Formula, Space group, Theory, Remark, Result
CoPt/AlGaN2(0001) contact, -, ML-r²SCAN, -, γ_int 1.39 J m⁻²
TiTe2 contact to ZrNCl monolayer, -, ML-r²SCAN+rVV10, -, unrelaxed work of adhesion 0.22 J m⁻²
"SiZnON glass (28.1 at.% Si, 13.2 at.% Zn, 37.6 at.% O and 21.1 at.% N)", -, ML-r²SCAN with HSE06's shift, a learned potential made the glass; this method failed a lab check, estimated Tauc bandgap E_g 4.20 eV
amorphous Fe71Ni20Ca5Zn4 oxide, -, ML-r²SCAN with HSE06's shift, a learned potential made the glass; this method failed a lab check, estimated Tauc bandgap E_g 3.77 eV
La6Si3Ni13Ge11Rh, "P-4m2, #115", ML-r²SCAN, -, B_0 125 GPa
amorphous 92.5SiO2–7.5La2O3 (mol%), -, ML-r²SCAN, a learned potential made the glass, formation energy -3.03 eV per atom
amorphous Co72Al28 oxide, -, ML-r²SCAN+rVV10, a learned potential made the glass, formation energy -2.11 eV per atom
Pd2RaP4, "I4/mmm, #139", ML-r²SCAN, -, elastic shear modulus 37.1 GPa